Surrogate-model predictions

## θ-Al2O3, Te_O-Li_i complex
surrogate HSE06 results
remark: shallow levels aren't counted
energy of the +1/-1 transition above the valence band top: 6.04 eV